Machine-learning estimates, not calculations

HfO2 (Pca21), As_{O}-Ti_{Hf} complex by ML-estimated HSE06 → pairing energy (positive = bound) for As_{O}′ + Ti_{Hf}′ -> (As_{O}–Ti_{Hf})′′ 0.28 eV